At the ML-r2SCAN meta-GGA level, tetragonal RuMn2OsC [P4/mmm, no. 123] shows a solar absorptance of an opaque sample of 38.8 %.